These calculated values have been blurred a little, so none is exact

[approximate hybrid DFT (HSE06)] wurtzite GaN (space group P63mc), Zn on Ga's site next to interstitial F (remark: Zn_Ga–F_i can rearrange into a lower defect): ε(−/0) − E_v = 1.49 eV
[approximate hybrid DFT (HSE06)] Si₂N₂O (space group Cmc2₁, No. 36), N_O defect: ε(−/0) − E_v = 2.49 eV